Estimated by a model fitted to DFT

When the lanthanum-tungsten pair (LaZr–WZr) in monoclinic O2Zr in P2_1/c is calculated with ML-estimated HSE06 hybrid DFT (remark: shallow levels aren't counted), the (-1/0) level's depth below the conduction band minimum is 1.47 eV.
We ran ML-HSE06 hybrid DFT on the gold-copper pair (Au(Si)–Cu(i)) in diamond cubic Si in Fd-3m and found that its E_bind (Au(Si)^{-1} + Cu(i)^{+1} ⇌ (Au(Si)–Cu(i))^{0}, positive if bound) is 0.87 eV.
When Ti on Mg's site next to interstitial vanadium (V, which isn't a vacancy) in MgO in Fm-3m is calculated with ML-HSE06 hybrid DFT, the E_bind (Ti(Mg)^{+1} + vanadium(i)^{+2} ⇌ (Ti(Mg)–vanadium(i))^{+3}, positive if bound) is -0.56 eV.
When the antimony-chlorine pair (Sb(Zn)–Cl(i)) in wurtzite OZn in P6_3mc is calculated with ML-HSE06 hybrid DFT, the E_bind (Sb(Zn)^{+3} + Cl(i)^{+1} ⇌ (Sb(Zn)–Cl(i))^{+4}, positive if bound) is -1.51 eV.
When Nb(i) diffusion in GaN in P6_3mc (wurtzite, charge state +4) is calculated with estimated r2SCAN meta-GGA, the migration barrier is 1.81 eV.
When Ga on Y's site next to Zn on Y's site in cubic Y2O3 in Ia-3 is calculated with estimated HSE06 hybrid DFT, the E_bind (Ga(Y)^{-2} + Zn(Y)^{-1} ⇌ (Ga(Y)–Zn(Y))^{-3}, positive if bound) is 0 eV.
When As on C's site next to Zn on C's site in C in Fd-3m is calculated with ML-HSE06 hybrid DFT (remark: shallow levels aren't counted), the (0/+1) level relative to the valence band maximum is 1.76 eV.
When F on O's site next to interstitial Si in α-quartz SiO2 in P3221 is calculated with estimated HSE06 hybrid DFT, the E_bind (neutral pair from neutral constituents, positive if bound) is 3.19 eV.
When the titanium-oxygen pair (Ti(Ga)–O(i)) in zincblende AsGa is calculated with estimated HSE06 hybrid DFT, the E_bind (Ti(Ga)^{+1} + O(i)^{0} ⇌ (Ti(Ga)–O(i))^{+1}, positive if bound) is 0.37 eV.
We ran estimated HSE06 hybrid DFT on the beryllium-hydrogen pair (Be(i)–H(i)) in monoclinic Ga2O3 (remark: shallow levels aren't counted) and found that its (+1/+3) level relative to the valence band maximum is 3.56 eV.
When the copper-lanthanum pair (CuZr–LaHf) in HfO4Zr in Pc (chemically ordered alloy) is calculated with estimated HSE06 hybrid DFT, the E_bind (Cu(Zr)^{0} + La(Hf)^{0} ⇌ (Cu(Zr)–La(Hf))^{0}, positive if bound) is 1.34 eV.
We ran ML-predicted HSE06 hybrid DFT on the copper-potassium pair (Cu(i)–K(i)) in HfO2 in Pca2_1 (remark: shallow levels aren't counted) and found that its (+2/+3) level relative to the valence band maximum is 2.1 eV.
We ran surrogate HSE06 hybrid DFT on the zirconium-vacancy pair (ZrGe–VGe) in argutite (GeO2) and found that its E_bind (Zr(Ge)^{0} + Vac(Ge)^{-4} ⇌ (Zr(Ge)–Vac(Ge))^{-4}, positive if bound) is 0.73 eV.
When Be on Al's site next to Mn on Al's site in alpha-Al2O3 in R-3c is calculated with surrogate HSE06 hybrid DFT (remark: shallow levels aren't counted), the (-2/-1) level relative to the valence band maximum is 4.14 eV.
We ran ML-HSE06 hybrid DFT on the vacancy-beryllium pair (Vac(O)–Be(i)) in sinoite (N2OSi2) and found that its E_bind (neutral pair from neutral constituents, positive if bound) is 1.74 eV.
When Ru on Si's site next to interstitial vanadium (V, which isn't a vacancy) in 4H-SiC in P63mc is calculated with surrogate HSE06 hybrid DFT (remark: shallow levels aren't counted), the (0/+1) level relative to the valence band maximum is 1.79 eV.
We ran ML-estimated HSE06 hybrid DFT on the magnesium-copper pair (Mg(Ce)–Cu(i)) in fluorite CeO2 (remark: shallow levels aren't counted) and found that its (-1/0) level relative to the valence band maximum is 2.28 eV.
When the zirconium-potassium pair (Zr(Al)–K(i)) in wurtzite AlN is calculated with ML-HSE06 hybrid DFT, the E_bind (Fermi energy at the conduction band edge, positive if bound) is 1.19 eV.
We ran estimated HSE06 hybrid DFT on Re on La's site next to Sn on La's site in rhombohedral LaAlO3 in R-3c and found that its E_bind (Re(La)^{-2} + Sn(La)^{-1} ⇌ (Re(La)–Sn(La))^{-3}, positive if bound) is 0.39 eV.
We ran estimated r2SCAN meta-GGA on Ta migration by the interstitial mechanism in CdTe in F-43m (zinc-blende, charge +4) and found that its migration barrier is 1.43 eV.
We ran estimated r2SCAN meta-GGA on Pt migration by the interstitial mechanism in BN in F-43m (zinc-blende, charge +2) and found that its migration barrier is 2.42 eV.
When Ca on In's site next to interstitial Li in InGaZnO4 in P2/m (an ordered alloy) is calculated with ML-HSE06 hybrid DFT (remark: shallow levels aren't counted), the (0/+1) level relative to the valence band maximum is 0.12 eV.
We ran ML-estimated HSE06 hybrid DFT on the tin-indium pair (Sn(In)–In(i)) in cubic In2O3 and found that its E_bind (neutral pair from neutral constituents, positive if bound) is -0.21 eV.
When Si on O's site next to interstitial O in tetragonal SrTiO3 in I4/mcm is calculated with ML-estimated HSE06 hybrid DFT, the E_bind (Fermi energy at the conduction band edge, positive if bound) is 0.28 eV.